Surrogate-model predictions

{"compound": "bixbyite In2O3", "space_group": "Ia-3", "system": "O at an interstitial site paired with Be occupying one In site at nearest-neighbour distance", "method": "ML-estimated HSE06", "binding energy (positive if they attract) (Be_In(-1) + O_i(0) → Be_In–O_i(-1)) [eV]": 0.8}
{"compound": "rhombohedral LaAlO3", "system": "extra Mn atom between lattice sites directly beside Y on the La sublattice", "method": "estimated HSE06", "binding energy associated with Y_La(0) + Mn_i(+1) → Y_La–Mn_i(+1) [eV]": 0.31}
{"compound": "HfSiO4", "space_group": "I41/amd", "system": "B_Si-Mn_Hf pair", "method": "ML-estimated HSE06", "complex binding energy for total charge +2 [eV]": 0.18}
{"compound": "α-quartz SiO2", "system": "calcium on the silicon site paired with a C_i interstitial", "method": "surrogate HSE06", "remark": "shallow levels aren't counted", "ε(-1/-2) referenced to the valence band edge [eV]": 6.05}
{"compound": "C", "system": "Nb substituting C and migrating via a C vacancy with charge 0, diamond-cubic", "method": "estimated r2SCAN", "migration barrier [eV]": 8.88}
{"compound": "CdTe", "space_group": "F-43m", "system": "+2 state of the S_Te-V_Te pair, zinc-blende", "method": "surrogate HSE06", "diffusion barrier [eV]": 1.14}
{"compound": "monoclinic HfO2", "system": "complex of an extra Mn atom between lattice sites and substitutional Ti on the Hf site at nearest-neighbour separation", "method": "estimated HSE06", "remark": "shallow levels aren't counted", "transition level above valence band (-2/-3) [eV]": 5.53}
{"compound": "4H-SiC", "system": "F_i defect in the first coordination shell of one B atom in place of a host C atom", "method": "ML-predicted HSE06", "remark": "shallow levels aren't counted", "E(+1/0) − E_VBM [eV]": 0.87}
{"compound": "diamond cubic Si", "system": "N_Si-Be_i pair", "method": "ML-estimated HSE06", "remark": "shallow levels aren't counted", "ε(+1/-1) above the valence band maximum [eV]": 1.02}
{"compound": "wurtzite ZnO", "system": "nearest-neighbor pair of a missing Zn atom and Ca on the Zn site", "method": "ML-estimated HSE06", "binding energy (positive if they attract) (Ca_Zn(0) + v_Zn(0) → Ca_Zn–v_Zn(0)) [eV]": 0.41}
{"compound": "β-Si3N4", "space_group": "P63/m", "system": "extra, interstitial Fe atom next to an extra, interstitial O atom", "method": "ML-predicted HSE06", "binding energy with the Fermi level at the conduction band's bottom [eV]": -0.18}
{"compound": "beta-Ga2O3", "space_group": "C2/m", "system": "Cl on the O sublattice directly beside Cr at an interstitial site", "method": "ML-predicted HSE06", "remark": "shallow levels aren't counted", "ε(+2/+1) referenced to the valence band edge [eV]": 3.28}
{"compound": "YOF", "space_group": "R-3m", "system": "Ti migration by the interstitial mechanism, rhombohedral, charge +2", "method": "ML-predicted HSE06", "migration barrier [eV]": 1.74}
{"compound": "antiferrodistortive SrTiO3", "system": "manganese at a titanium site paired with an oxygen interstitial", "method": "estimated HSE06", "remark": "shallow levels aren't counted", "charge transition level (0/-1) below the conduction band minimum [eV]": 1.85}
{"compound": "monoclinic ZrO2", "system": "Hf interstitial [0]", "method": "estimated HSE06", "diffusion barrier [eV]": 2.59}
{"compound": "AlAs", "space_group": "F-43m", "system": "Co migration by the interstitial mechanism, zinc-blende, charge 0", "method": "surrogate HSE06", "kinetic barrier to long-range diffusion [eV]": 0.41}
{"compound": "wurtzite GaN", "system": "Fe_Ga-Ta_Ga pair", "method": "ML-estimated HSE06", "complex binding energy for total charge +2 [eV]": 0.11}
{"compound": "LiTaO3", "space_group": "R3c", "system": "interstitial boron diffusion, rhombohedral, charge -1", "method": "ML-predicted r2SCAN", "migration energy [eV]": 1.16}
{"compound": "fluorite CeO2", "system": "one Sn atom in place of a host Ce atom next to a single Cl interstitial", "method": "ML-estimated HSE06", "pair binding energy (Sn_Ce(0) + Cl_i(+1) → Sn_Ce–Cl_i(+1)) [eV]": 0.61}
{"compound": "diamond-cubic Ge", "space_group": "Fd-3m", "system": "interstitial Li atom and one Mg atom in place of a host Ge atom on neighbouring sites", "method": "ML-estimated HSE06", "binding energy (positive if they attract) (Fermi level at the valence band's top) [eV]": 0.71}
{"compound": "Cu2O", "space_group": "Pn-3m", "system": "N_i interstitial beside a vacancy on the oxygen site", "method": "ML-predicted HSE06", "binding energy in the neutral charge state [eV]": 0.96}
{"compound": "α-Al2O3", "system": "Sb_Al substitution beside a germanium atom occupying an aluminum site", "method": "surrogate HSE06", "remark": "shallow levels aren't counted", "position of the -3/-5 level above the VBM [eV]": 8.07}
{"compound": "SnO2", "space_group": "P42/mnm", "system": "Ge migration by the interstitial mechanism, rutile, charge +4", "method": "surrogate HSE06", "migration barrier [eV]": 0.54}
{"compound": "Hf0.5Zr0.5O2 in hafnia's polar orthorhombic form, with Hf and Zr in alternate (001) planes", "system": "one Sr atom in place of a host Zr atom with a single Ti atom replacing Hf as its nearest neighbour", "method": "ML-predicted HSE06", "energy released by the reaction Sr_Zr(0) + Ti_Hf(0) → Sr_Zr–Ti_Hf(0) [eV]": 0.66}
{"compound": "SnO", "system": "Cr atom at an interstitial site [+3], tetragonal", "method": "ML-HSE06", "energy barrier for diffusion (excluding formation) [eV]": 0.99}
{"compound": "Sc2O3", "system": "Pd atom at an interstitial site carrying total charge +1, bixbyite", "method": "surrogate HSE06", "diffusion barrier [eV]": 1.29}
{"compound": "BN", "space_group": "F-43m", "system": "C atom occupying a B site next to Zr in place of one B atom", "method": "estimated HSE06", "energy lowering upon pairing, C_B(+1) + Zr_B(+1) → C_B–Zr_B(+2) [eV]": -0.38}
{"compound": "wurtzite AlN", "system": "Na-on-Al substitution and Be substituting for Al side by side", "method": "estimated HSE06", "remark": "shallow levels aren't counted", "transition level above valence band (+1/0) [eV]": 0.48}
{"compound": "bixbyite Y2O3", "system": "nearest-neighbour pair of substitutional C on the Y site and the In_Y substitutional defect", "method": "ML-HSE06", "remark": "shallow levels aren't counted", "-3/-4 thermodynamic level below the CBM [eV]": 0.5}
{"compound": "zinc-blende GaAs", "space_group": "F-43m", "system": "In on the Ga site beside As substituting for Ga", "method": "surrogate HSE06", "binding energy (positive if they attract) (between neutral defects) [eV]": 0.08}
{"compound": "La2O3", "space_group": "P-3m1", "system": "mobile interstitial Sc [+3], hexagonal", "method": "surrogate r2SCAN", "migration barrier [eV]": 1.48}
{"compound": "rutile GeO2", "system": "Si_Ge substitution next to Te on the O site", "method": "estimated HSE06", "complex binding energy for total charge +2 [eV]": 0.34}